Rough figures, taken from calculations and perturbed at random.

In this work, the 2D migration barrier in the (0 0 1) plane for diffusion of interstitial silver in hexagonal La2O3 (P-3m1, No. 164, charge state +1) at the approximate hybrid DFT (HSE06) level is about 0.43 eV.
The approximate r2SCAN+rVV10 functional places the rigid work of separation for Ti3C2Cl2/monolayer MoS2 at 0.56 J/m^2.
The approximate hybrid DFT (HSE06) prediction for the metastable trap depth Ec − Et (-/2-) of the (V_Y–H_i) defect complex in cubic O3Y2 is 3.59 eV.
Turning to Ga for Ge in plane 1 (site 4, with 3 Ti, 2 Ge and 1 Si as neighbours) at a contact of amorphous Ti0.50(Si,Ge)0.50 on Si0.5Ge0.5, sample 9, the approximate r2SCAN (VASP, relaxed) electron Schottky barrier shift ΔφBn amounts to 0.1 eV.
The rigid work of separation for As(0001)/monolayer α-In2Se3 (tetrahedral In down), according to approximate r2SCAN+rVV10, is 0.09 J/m^2.
Based on approximate DFT (r2SCAN), the change in the band offsets of In0.5Al0.5P relative to In0.5Ga0.5P for As_P at the In0.5Al0.5P/In0.5Ga0.5P(001) interface (0.78·10¹⁴ at./cm²) is estimated at 0.01 eV.
The approximate hybrid DFT (HSE06) functional places the metastable trap level Et − Ev (5+/4+) for C_O in α-Al2O3 (remark: C_O(+4) may not be converged) at 0.3 eV.
The approximate hybrid DFT (HSE06) trap level Et − Ev (3-/4-) for C on N's site next to a vacancy of Al in wurtzite AlN (P63mc) (remark: C_N–v_Al(-4) may not be converged; C_N–v_Al can rearrange into a lower defect) is 4.63 eV.
In this work, the Schottky barrier Φp for a film of Tm on GaN(10-10) (remark: this method failed its lab check; 4f levels left out) at the approximate r2SCAN with HSE06 band edges level is 2.84 eV.
In this work, the rigid work of separation for V(110)/monolayer GaTe at the approximate r2SCAN+rVV10 level is about 1.09 J/m^2.
[approximate hybrid DFT (HSE06)] The metastable trap depth Ec − Et (3+/2+) for the (N_O–V_Al) defect complex in α-Al2O3 (remark: N_O–v_Al(+2) can rearrange into a lower defect; N_O–v_Al can rearrange into a lower defect) is 7.43 eV.
